Machine-learning estimates for real and hypothetical materials

amorphous Sb21As7Se72 | ML-r²SCAN+rVV10 (remark: a learned potential made the glass) | Young's modulus 17.2 GPa
tungsten-titanium-magnesium glass (84 at.% W, 12 at.% Ti and 4 at.% Mg) | ML-r2SCAN meta-GGA (remark: a learned potential made the glass; the modulus is about 15% above a fully relaxed glass's) | Young's modulus 195 GPa
amorphous germanium-boron-selenium (31 at.% Ge, 46 at.% B and 23 at.% Se) | ML-r²SCAN+rVV10 (remark: a learned potential made the glass) | Young's modulus 83 GPa
amorphous Ba<sub>0.55</sub>La<sub>0.22</sub>Bi<sub>0.23</sub>O<sub>x</sub> | ML-r²SCAN+rVV10 (remark: a learned potential made the glass) | Young's modulus 40.3 GPa
amorphous W84Nb13Zr3 | ML-r2SCAN meta-GGA (remark: a learned potential made the glass; the modulus is about 15% above a fully relaxed glass's) | Young's modulus 203 GPa
amorphous Zr38Cu32Lu30 oxide | ML-r²SCAN+rVV10 (remark: a learned potential made the glass) | Young's modulus 114 GPa
amorphous indium-germanium-tellurium (9 at.% In, 44 at.% Ge and 47 at.% Te) | ML-r²SCAN+rVV10 (remark: a learned potential made the glass) | Young's modulus 32.4 GPa
amorphous As28Ga11Te42Se19 | ML-r²SCAN+rVV10 (remark: a learned potential made the glass) | Young's modulus 21.0 GPa